| formula | method | remark | work of separation [J/m²] |
|---|---|---|---|
| CuZn (110)/V2C (111) (ζ-Fe2N structure) stack | ML-r2SCAN+rVV10 | this method failed a lab check | 2.99 |